Fe2Tl2SO3 datasheet
ML-estimated direct band-gap energy (typ.): 1.8 eV

TiPN3 (C2/c) datasheet
ML-estimated direct band-gap energy (typ.): 2.2 eV